Neural-network predictions for materials that may not exist (not simulated directly):

Task: estimate the ML-r2SCAN+rVV10 result for Nb63As13Se24 glass (remark: a learned potential made the glass).
Answer: Young's modulus 113 GPa

Task: estimate the ML-DFT (r2SCAN) result for orthorhombic Hf3TiIn4Si4 (Pnma, #62).
Answer: formation enthalpy -0.41 eV per atom

Q: What does ML-r2SCAN with HSE06 band edges give for a substitutional iodine impurity at the oxygen site in orthorhombic HfSnO4 (Cmmm, #65) (under the most favorable growth conditions for the defect) (remark: further charges may be stable)?
A: The defect formation energy with E_F halfway between the VBM and CBM is 3.16 eV.

Task: estimate the ML-DFT (r2SCAN) result for rhombohedral RbNdS2 (R-3m, #166).
Answer: electron effective mass 0.56 m₀

Q: What does ML-r2SCAN0 give for BaRhHf7O16 (P1)?
A: The formation enthalpy is -3.53 eV per atom.

Task: estimate the ML-hybrid DFT (HSE06) result for triclinic KMo4Se2S6 (P-1, #2).
Answer: predicted band gap E_g 0.47 eV

Q: What does ML-OFR2 give for cubic CaPt2 (Fd-3m, #227)?
A: The predicted band gap E_g is 0.00 eV.

Task: estimate the ML-r2SCAN+rVV10 result for LuS (100) (Fm-3m) deposited on CdS (110) (F-43m) (remark: this method failed a lab check).
Answer: work of separation W_sep 1.16 J m⁻²